Rough figures, taken from calculations and perturbed at random.

For a Hf–N defect pair (Hf_{Al}–N_{O}) in rhombohedral AlLaO3, approximate HSE06 gives the binding energy (positive if they attract) (between neutral defects) as about 4.14 eV.
Estimated binding energy (positive if they attract) (between neutral defects) for a Zn–Zn defect pair (Zn_{Ga}–Zn_{Ga}) in CuAu-I ordered As2GaIn (P-4m2, ordered alloy) (approximate HSE06): 0.0 eV.
Next is a B–Ge defect pair (B_{C}–Ge_{Si}) in 4H-CSi, where approximate HSE06 puts the binding energy (positive if they attract) (between neutral defects) at 0.33 eV.
Using approximate HSE06, we find that the binding energy (positive if they attract) (between neutral defects) for an Al–C defect pair (Al_{Si}–C_{Si}) in diamond cubic Si (Fd-3m) is about 0.7 eV.
If you need the binding energy (positive if they attract) (between neutral defects) for a S–vacancy defect pair (S_{O}–V_{O}) in wurtzite OZn (P63mc), approximate HSE06 gives 0.73 eV.
Within the approximate HSE06 approximation, the binding energy (positive if they attract) (between neutral defects) for a Li–S defect pair (Li_{Ga}–S_{O}) in beta-Ga2O3 takes the value about 2.9 eV.
For a Na–Li defect pair (Na_{Zn}–Li_{i}) in wurtzite OZn (remark: a level of Na_Zn may be missing), the approximate HSE06 binding energy (positive if they attract) (between neutral defects) is about 2.95 eV.
Checked the approximate HSE06 binding energy (positive if they attract) (between neutral defects) for a Ga–Ga defect pair (Ga_{Sn}–Ga_{Sn}) in tetragonal OSn and got 0.44 eV.
In the approximate HSE06 description of Ge on Si's site next to Sc on Si's site in 4H-SiC (P63mc), the binding energy (positive if they attract) (between neutral defects) is about 0.16 eV.
Next is a Mg–Sr defect pair (Mg_{Hf}–Sr_{Hf}) in monoclinic HfO2 (P21/c) (remark: the host may rearrange around Mg_Hf–Sr_Hf(0); the host may rearrange around Sr_Hf(0)), where approximate HSE06 puts the binding energy (positive if they attract) (between neutral defects) at about 1.84 eV.
Within the approximate HSE06 approximation, the binding energy (positive if they attract) (between neutral defects) for Sc on Ga's site next to interstitial N in wurtzite GaN (P63mc) takes the value about 0.8 eV.
If approximate HSE06 is used for an Al–F defect pair (Al_{Ge}–F_{O}) in rutile GeO2 (P42/mnm), the resulting binding energy (positive if they attract) (between neutral defects) is 3.77 eV.
The binding energy (positive if they attract) (between neutral defects) that approximate HSE06 assigns to a B–B defect pair (B_{Ge}–B_{Ge}) in diamond-cubic Ge is about -0.7 eV.
